Machine-learning estimates, not calculations

* 4H-SiC, nearest-neighbor pair of a germanium atom occupying a carbon site and beryllium substituting for silicon: ML-predicted HSE06 binding energy (positive if they attract) (between neutral defects) 2.21 eV
* m-HfO2, Sc_Hf-Se_O complex: ML-estimated HSE06 fixed-charge binding energy for Sc_Hf(-1) + Se_O(+4) → Sc_Hf–Se_O(+3) 1.65 eV